# Output of a DFT surrogate for known or invented materials (not calculations)

Q: What does ML-r2SCAN give for BaZr2N3 (11-20) in P-3m1?
A: The work function is 1.92 eV.

Q: What does ML-r2SCAN give for Ba4OF6 in P4_2/nmc?
A: The electronic permittivity is 2.40.

Task: estimate the ML-GW (G0W0 from r2SCAN) result for PbMoO3 in I4/m.
Answer: predicted band gap 0.73 eV

Task: estimate the ML model of a dielectric-dependent hybrid with spin–orbit coupling result for the junction between β-Ga2O3 and β-Al0.75In0.5Ga0.75O3, (010) orientation, at the in-plane lattice constant of β-Al1.25Ga0.75O3 (remark: this method failed a lab check).
Answer: electron barrier from the first layer into the second -0.14 eV

Q: What does ML-r2SCAN give for the Rh(Mo) alloy at 600 K?
A: The free energy of segregation to grain boundaries is -0.16 eV.

Task: estimate the ML-r2SCAN with HSE06's shift result for amorphous Sb32Ga11Te57 (remark: a learned potential made the glass; this method failed a lab check).
Answer: predicted Tauc gap 0.72 eV

Q: What does ML-r2SCAN+rVV10 with HSE06 band edges give for the grossite CaAl4O7 (110)/hexagonal ScAl3C3 (0001) interface?
A: The valence offset (film less substrate) is -4.55 eV.

Task: estimate the ML-r2SCAN+U+rVV10 result for BaMn2O5 in P-1.
Answer: bulk modulus 103 GPa